cubic PbSe(100) covered by tetragonal Ta2Si(112); ML-r²SCAN+rVV10 (remark: this method failed a lab check); work of separation: 2.1 J/m²
mullite-type Bi2Al4O9(100) covered by zinc-blende ZnTe(110); ML-r²SCAN+rVV10 (remark: this method failed a lab check); work of separation: 0.4 J/m²
P63/mmc MoSe2(0001) on R-3m Ba3P2O8(01-15); ML-r²SCAN+rVV10 (remark: this method failed a lab check); work of separation: 0.3 J/m²
brownmillerite Ba2In2O5(100) covered by body-centered tetragonal In(110); ML-r²SCAN+rVV10 (remark: this method failed a lab check); work of separation: 2.1 J/m²
tetragonal La2O2Te(103) covered by monoclinic Ga2Se3(010); ML-r²SCAN+rVV10 (remark: this method failed a lab check); work of separation: 0.7 J/m²
orthorhombic SiS2(100) covered by rhombohedral NiTiO3(0001); ML-r²SCAN+rVV10 (remark: this method failed a lab check); work of separation: 0.4 J/m²
rhombohedral Ba2PCl(01-12) covered by tetragonal Nd2O2Te(101), lattice match 2; ML-r²SCAN+rVV10 (remark: this method failed a lab check); work of separation: 0.8 J/m²
cubic KZnF3(100) covered by hexagonal SrIn2P2(0001); ML-r²SCAN+rVV10 (remark: this method failed a lab check); work of separation: 0.9 J/m²